compound	functional	remark	ΔVT [V]
amorphous SiO2/HfO2 with a mixed-oxide dipole layer (50% V, 50% W, 3.6×10¹⁴ cations/cm²)	ML-r²SCAN	a learned potential made the glass; this method failed a lab check; the HfO2 is largely crystalline	-0.216
amorphous SiO2/HfO2 with an oxide layer of 50% Ba and 50% Sc, at 10.9×10¹⁴ cations/cm²	ML-r²SCAN	a learned potential made the glass; this method failed a lab check; the HfO2 is largely crystalline	-0.869